| formula | theory | electron barrier [eV] |
|---|---|---|
| Na(110) on ZrSiO4(100) (zircon structure) | ML-r2SCAN+rVV10 with HSE06 band edges | 1.06 |
| Nb(110) on PbF2(111) (fluorite structure) | ML-r2SCAN+rVV10 with HSE06 band edges | 2.18 |
| ZnF2(110) covered by Ni(001) | ML-r2SCAN+rVV10 with HSE06 band edges | 1.71 |
| K-terminated KMgF3(001) covered by Ga(010) | ML-r2SCAN+rVV10 with HSE06 band edges | 5.61 |
| Ca-terminated CaTiO3(010) covered by Re(0001) | ML-r2SCAN+rVV10 with HSE06 band edges | 0.72 |
| NiAl(110) on Nb2O5(100) (B-type pentoxide structure) | ML-r2SCAN+rVV10 with HSE06 band edges | 0.36 |
| Li2CO3(001) covered by Cu3Au(111) | ML-r2SCAN+rVV10 with HSE06 band edges | 4.20 |
| 4H-structured SiC(11−20) covered by Ni(111) | ML-r2SCAN+rVV10 with HSE06 band edges | 1.60 |
| Rh(001) on InTaO4(−111) (wolframite structure) | ML-r2SCAN+rVV10 with HSE06 band edges | 2.30 |
| PbO(001) covered by Ag(001) | ML-r2SCAN+rVV10 with HSE06 band edges | 0.63 |
| YF3(001) covered by Bi(0001) | ML-r2SCAN+rVV10 with HSE06 band edges | 4.44 |
| 4H-structured SiC(10−10) covered by Ag(001) | ML-r2SCAN+rVV10 with HSE06 band edges | 1.75 |